Task: estimate the ML-r2SCAN with HSE06 band edges result for an AuCu3/Ge (001) stack (remark: this method failed a lab check).
Answer: electron barrier height 0.6 eV

Task: estimate the ML-r2SCAN+rVV10 result for glassy Ta0.64Al0.36O2.14 (remark: a learned potential made the glass).
Answer: mass density ρ_m 6.4 g/cc